rhombohedral BiIr2Sr (No. 160) by ML-r2SCAN+rVV10 => second-order elastic constant C12 89 GPa